# Estimates from a network trained on simulations for real and hypothetical materials

| Formula | Symmetry | Functional | Remark | Result |
|---|---|---|---|---|
| Ge(111)/CuAl2 interface | - | ML-r2SCAN with HSE06 band edges | this method failed a lab check | Schottky barrier to the conduction band 0.6 eV |
| Na5TlSn3Cl14 | P21/c | ML-r2SCAN+rVV10 | - | electron band mass 1.3 m₀ |